Rough figures, taken from calculations and perturbed at random

We ran approximate HSE on a vacancy–Be defect pair (v(Ga)–Be(Ga)) in zinc-blende gallium arsenide (space group F-43m, No. 216) (remark: Be_Ga–v_Ga can rearrange into a lower defect) and found that its charge-state transition level (−2/−3) referenced to the VBM is 0.39 eV.

We ran approximate HSE on a Ta–Ga defect pair (Ta(Hf)–Ga(Hf)) in monoclinic ordered Hf0.5Zr0.5O2 (space group Pc, No. 7) (ordered alloy structure) and found that its charge-state transition level (−1/−2) referenced to the VBM is 5.53 eV.